Neural-network predictions for possibly hypothetical materials (not calculations)

When In0.3125Al0.6875As0.75Sb0.25/In0.125Ga0.875As0.125Sb0.875 on In0.875Al0.125As(001) is calculated with ML-HSE06 with spin–orbit coupling (remark: this method failed a lab check), the barrier height for electrons going from In₀.₃₁₂₅Al₀.₆₈₇₅As₀.₇₅Sb₀.₂₅ to In₀.₁₂₅Ga₀.₈₇₅As₀.₁₂₅Sb₀.₈₇₅ is -0.16 eV. We ran ML-r2SCAN+D3 on amorphous germanium-silicon-tellurium (9 at.% Ge, 52 at.% Si and 39 at.% Te) (remark: a learned potential made the glass) and found that its energy of formation is 0.01 eV/atom. When the (101̄1) ZrO surface (space group P6̄2m, #189) is calculated with ML-r2SCAN, the surface energy σ is 1.71 J/m². When the (010) TlRh₃O₆ surface (space group Cmmm, #65) is calculated with ML-r2SCAN, the surface energy σ is 0.87 J/m². We ran ML-r2SCAN+U on Ba₂InBN₆ (space group I4/mmm, #139) (at 300 K) and found that its κL (isotopically pure) is 2.66 W/(m K). When Y₂Pt₉Al₁₆ (space group Immm, #71) is calculated with ML-r2SCAN, the heat of formation is -1.07 eV/atom. When Nd and Ga on each other's sites in NdGaO3 (space group Pnma) (charge: 0) is calculated with ML-r2SCAN, the energy required to interchange two atoms on nearby lattice sites is 4.51 eV. We ran ML-PBEsol on Nb₁₂Cr₂Ga₃Si₆Sn₃C₆ (space group P2₁/m, #11) and found that its shear modulus is 99 GPa. When the (001) Pd₄Li₅ surface (space group I4/mmm, #139) is calculated with ML-r2SCAN, the E_vac − EF is 3.25 eV. We ran ML-r2SCAN with HSE06's shift on amorphous Ta₁₄Hf₁₂.₃Mg₇O₆₆.₇ (remark: a learned potential made the glass; this method failed a lab check) and found that its estimated optical gap E_opt from Tauc extrapolation is 4.94 eV. We ran ML-r2SCAN on CaZnO₂ (space group P3₁21, #152) and found that its conduction-band effective mass is 0.40 m₀. We ran ML-r2SCAN+U on the (011) Ba₁₆ReMo₈Ru₃O₄₈ surface (space group Cm, #8) and found that its VBM depth below vacuum is 3.52 eV. When the (111) Cu₂Au₂Sn surface (space group P4/mbm, #127) is calculated with ML-RPBE, the RPBE-calculated hydrogen adsorption energy ΔE_H* is 0.10 eV. When amorphous gallium(III) oxide is calculated with ML-r2SCAN (remark: a learned potential made the glass), the energy of formation is -2.23 eV/atom. We ran an ML model of the study of a defect (r2SCAN+rVV10, against HSE06's band edges, with one trapped carrier's self-interaction removed) on N on S's site in KYCdSeS2 (space group R3m) (remark: further charges may be stable) and found that its defect formation energy at mid-gap under the most favorable growth conditions is 1.89 eV. When a VGe₂/Si (001) Schottky junction, with interfacial As is calculated with ML-r2SCAN with HSE06 band edges (remark: this method failed a lab check), the electron barrier height is 0.43 eV. When the (112̄) BaGe(VO₄)₂ surface (space group C2/m, #12) (from the bulk band edges) is calculated with ML-HSE06, the VBM depth below vacuum is 8.80 eV. When MnCl₂ (2L) is calculated with ML-r2SCAN+rVV10 (remark: this method failed a lab check), the separation work is 0.188 J/m². When Sr₂MgWO₆ (space group P2₁/c, #14) is calculated with ML-r2SCAN0, the clamped-ion dielectric permittivity ε(∞) is 3.66. We ran ML-r2SCAN+rVV10 on amorphous Si₂₃.₇Sr₁₄.₅O₆₁.₈ (remark: a learned potential made the glass) and found that its elastic modulus (E) is 62 GPa. We ran ML-r2SCAN on MnGe₆S₈ (space group P1, #1) and found that its estimated energy band gap is 1.01 eV. We ran an ML model of a dielectric-dependent hybrid with spin–orbit coupling on LaSc₀.₂₅Ga₀.₇₅O₃/KNb₀.₂₅Ta₀.₇₅O₃ grown on K₀.₅Ag₀.₅Nb₀.₇₅Sb₀.₂₅O₃(001) (remark: this method failed a lab check) and found that its barrier height for holes going from LaGa₀.₇₅Sc₀.₂₅O₃ to KTa₀.₇₅Nb₀.₂₅O₃ is 0.05 eV. When the cubic FeRh (110)/cubic SrTiO₃ (110) interface is calculated with ML-r2SCAN+rVV10 with HSE06 band edges (remark: this method failed a lab check), the electron barrier height is 0.20 eV. When Zr₂(AsO₂F₂)₂(AsO₃F)(AsO₄)F (space group P2₁/m, #11) is calculated with ML-r2SCAN+rVV10, the estimated energy band gap is 4.45 eV. We ran ML-r2SCAN on AcPbGe (space group I4/m) and found that its shear modulus is 22.5 GPa. When Ti₂₄Zn₇Te₂₈Mo₁₃ (space group P4̄2₁m, #113) is calculated with ML-HSE06, the estimated energy band gap is 0.04 eV. When Ge and Li on each other's sites in Li2Be4Ge3P6 (space group P-1) (charge: 0) is calculated with ML-r2SCAN+rVV10, the energy required to interchange two atoms on nearby lattice sites is 1.71 eV. When Ba₃Te₄O₁₁ (space group P1̄, #2) is calculated with ML-r2SCANh (remark: without LO-TO splitting), the highest optical phonon frequency at Γ is 799 cm^-1. When the (201̄) MgGa₂CuN₂O₂ surface (space group C2/m, #12) is calculated with ML-r2SCAN, the VBM depth below vacuum is 4.86 eV. When the (111) SrLa₄O₇ surface (space group C2/c, #15) is calculated with ML-r2SCAN+rVV10, the surface energy σ is 0.89 J/m². We ran ML-PBEsol on the (111) Hf₃Zn₂N surface (space group P4₁32, #213) and found that its E_vac − EF is 3.87 eV. We ran ML-HSE06 on Y13Co2 (space group Pmm2) and found that its estimated energy band gap is 0.00 eV.